Calculated results with some random noise added

- monoclinic HfO2 (P2_1/c, monoclinic), Al_Hf-Sr_Hf pair: approximate HSE06 (remark: the host may rearrange around Al_Hf–Sr_Hf(0); the host may rearrange around Sr_Hf(0)) binding energy (positive if they attract) (Al_Hf(0) + Sr_Hf(0) → Al_Hf–Sr_Hf(0)) 1.38 eV